# Predictions of a model fitted to DFT (not calculations)

ML-r2SCAN+rVV10 with HSE06 band edges run on KHoS2(0001) (R-3m)/La2O3(01-11) (P-3m1) (remark: 4f levels left out) finished: conduction band offset (KHoS2 relative to La2O3) = 0.6 eV
ML-r2SCAN+rVV10 with HSE06 band edges run on P63/mmc LiNbO2(0001) on Pnna GeAsSe(001) finished: conduction band offset (LiNbO2 relative to GeAsSe) = 1.8 eV
ML-r2SCAN+rVV10 with HSE06 band edges run on Fd-3m Ge(100) on Fm-3m BaS(110) finished: conduction band offset (Ge relative to BaS) = 0.2 eV
ML-r2SCAN+rVV10 with HSE06 band edges run on SrS2(112) (I4/mcm)/LaNbO4(110) (C2/c), lattice match 3 finished: conduction band offset (SrS2 relative to LaNbO4) = 0.1 eV
ML-r2SCAN+rVV10 with HSE06 band edges run on La2SiO5(010) (P2_1/c)/HfS3(001) (P2_1/m) finished: conduction band offset (La2SiO5 relative to HfS3) = 4.1 eV
ML-r2SCAN+rVV10 with HSE06 band edges run on P63/mmc InGaO3(0001) on Pmc21 InGaN2(010) [wurtzite (10-10)] finished: conduction band offset (InGaO3 relative to InGaN2) = -0.1 eV
ML-r2SCAN+rVV10 with HSE06 band edges run on BaF2(111) (Fm-3m)/BeSe(111)A (F-43m) finished: conduction band offset (BaF2 relative to BeSe) = 0.6 eV
ML-r2SCAN+rVV10 with HSE06 band edges run on Bi2TeO6(010) (Cmce)/Sr2Ge(001) (Pnma) finished: conduction band offset (Bi2TeO6 relative to Sr2Ge) = -0.2 eV
ML-r2SCAN+rVV10 with HSE06 band edges run on In2Se3(10-10) (P6_1)/SrTiO3(110) (Pm-3m) finished: conduction band offset (In2Se3 relative to SrTiO3) = 0.2 eV
ML-r2SCAN+rVV10 with HSE06 band edges run on TiS3(001) (P2_1/m)/AlAsO4(0001) (P3_121) finished: conduction band offset (TiS3 relative to AlAsO4) = -2.7 eV
ML-r2SCAN+rVV10 with HSE06 band edges run on LaCuO2(11-20) (R-3m)/ZnSe(110) (F-43m) finished: conduction band offset (LaCuO2 relative to ZnSe) = 0.9 eV
ML-r2SCAN+rVV10 with HSE06 band edges run on Fm-3m Mg2Sn(111) on P63/m Si3N4(0001) finished: conduction band offset (Mg2Sn relative to Si3N4) = -3.6 eV
ML-r2SCAN+rVV10 with HSE06 band edges run on Sb2Se3(100) (Pnma)/RbO(011) (Immm) finished: conduction band offset (Sb2Se3 relative to RbO) = -2.6 eV
ML-r2SCAN+rVV10 with HSE06 band edges run on Fm-3m PbS(110) on Pm-3m K3AuO(110), fit 2 finished: conduction band offset (PbS relative to K3AuO) = -0.6 eV
ML-r2SCAN+rVV10 with HSE06 band edges run on Pm-3m KMgF3(110) on Fm-3m ZrO2(110) finished: conduction band offset (KMgF3 relative to ZrO2) = 1.5 eV
ML-r2SCAN+rVV10 with HSE06 band edges run on Ba2PCl(10-14) (R-3m)/HfS2(0001) (P-3m1) finished: conduction band offset (Ba2PCl relative to HfS2) = 1.2 eV
ML-r2SCAN+rVV10 with HSE06 band edges run on I4/mcm SrS2(100) on P31c Ge3N4(10-10) finished: conduction band offset (SrS2 relative to Ge3N4) = 0.0 eV
ML-r2SCAN+rVV10 with HSE06 band edges run on Bi2O2Se(101) (I4/mmm)/SrNb2O6(010) (P2_1/c) finished: conduction band offset (Bi2O2Se relative to SrNb2O6) = -1.2 eV
ML-r2SCAN+rVV10 with HSE06 band edges run on CdSe(10-10) (P6_3mc)/TiO2(110) (P4_2/mnm) finished: conduction band offset (CdSe relative to TiO2) = 0.2 eV
ML-r2SCAN+rVV10 with HSE06 band edges run on CaS(100) (Fm-3m)/GaSb(100) (F-43m) finished: conduction band offset (CaS relative to GaSb) = 0.3 eV
ML-r2SCAN+rVV10 with HSE06 band edges run on Fd-3m ZnFe2O4(100) on P63/mmc BN(0001) finished: conduction band offset (ZnFe2O4 relative to BN) = -3.6 eV
ML-r2SCAN+rVV10 with HSE06 band edges run on Fd-3m MgAl2O4(110) on C2221 BaNb2O6(001), fit 2 finished: conduction band offset (MgAl2O4 relative to BaNb2O6) = 2.9 eV
ML-r2SCAN+rVV10 with HSE06 band edges run on BeS(110) (F-43m)/BN(0001) (P6_3/mmc) finished: conduction band offset (BeS relative to BN) = -1.9 eV
ML-r2SCAN+rVV10 with HSE06 band edges run on Fdd2 PtF4(100) on R-3m CdCN2(11-20) finished: conduction band offset (PtF4 relative to CdCN2) = -1.9 eV
ML-r2SCAN+rVV10 with HSE06 band edges run on Cs2GeF6(111) (Fm-3m)/Ag3PS4(100) (Pmn2_1) finished: conduction band offset (Cs2GeF6 relative to Ag3PS4) = 2.4 eV
ML-r2SCAN+rVV10 with HSE06 band edges run on InGaP2(112) (P-4m2) [zincblende (110)]/Cu3VSe4(110) (P-43m) finished: conduction band offset (InGaP2 relative to Cu3VSe4) = 0.0 eV
ML-r2SCAN+rVV10 with HSE06 band edges run on SrO(100) (Fm-3m)/CaF2(110) (Fm-3m) finished: conduction band offset (SrO relative to CaF2) = -1.1 eV
ML-r2SCAN+rVV10 with HSE06 band edges run on Mg2SiO4(100) (Pnma)/Sb2Se3(100) (Pnma) finished: conduction band offset (Mg2SiO4 relative to Sb2Se3) = 3.9 eV
ML-r2SCAN+rVV10 with HSE06 band edges run on NdAlO3(0001) (R-3c)/SrSnO3(010) (Pnma) (remark: 4f levels left out) finished: conduction band offset (NdAlO3 relative to SrSnO3) = 1.9 eV
ML-r2SCAN+rVV10 with HSE06 band edges run on MgWO4(110) (P2/c)/ZnTe(110) (F-43m) finished: conduction band offset (MgWO4 relative to ZnTe) = -0.9 eV
ML-r2SCAN+rVV10 with HSE06 band edges run on Pm-3m CsCl(110) on P42/mnm GeO2(110) finished: conduction band offset (CsCl relative to GeO2) = 3.8 eV
ML-r2SCAN+rVV10 with HSE06 band edges run on NdSe2(100) (P2_1/c)/CuInSe2(110) (I-42d) (remark: 4f levels left out) finished: conduction band offset (NdSe2 relative to CuInSe2) = -0.3 eV